Machine-learning estimates, not calculations

| Compound | System | Functional | Remark | Transition level above valence band (0/-1) [eV] |
|---|---|---|---|---|
| m-hafnium oxide | (La_Hf + Nᵢ) complex | estimated DFT-HSE06 | shallow levels aren't counted | 2.84 |